hexagonal GaIrCa (P-6m2) by ML-r²SCAN => ρλ along the worst axis 21.9 ×10⁻¹⁶ Ω m²
orthorhombic CuLi₃S₈ (P2₁2₁2) by ML-r²SCAN => predicted band-gap energy (incl. SOC) 1.16 eV
orthorhombic Au₃Pd₂Ag₃Ga₈Sr₄ (Amm2) by ML-r²SCAN => elastic stiffness C11 105 GPa
orthorhombic C₈H₈N₂ (P2₁2₁2₁), at 300 K by ML-r²SCAN => isochoric heat capacity per unit volume 1.75 MJ/(m³ K)
rhombohedral Ag₃YTe₃ (R-3) by ML-r²SCAN => reflectance R (hν < E_g) 0.273
triclinic Ge₂F₉ (P-1) by ML-HSE => predicted direct band gap 5.91 eV
tetragonal In₄BaSb₂O₁₂ (I4/m) by ML-r²SCAN => in-plane electron effective mass m*_ab 0.31 mₑ
tetragonal SnCa₃ (P-4m2) by ML-r²SCAN => imaginary part of the dielectric constant due to interband transitions at 0.75 eV 18.7